A fitted model's guesses for possibly hypothetical materials (not calculations).

When Cl2 Ga2 O5 Sr3 (P-1) is calculated with ML-r²SCAN+U, the formation energy is -2.72 eV per atom.
When Cd1 Sb1 Se4 (C2/m) is calculated with ML-optB86b-vdW, the formation energy is -0.18 eV per atom.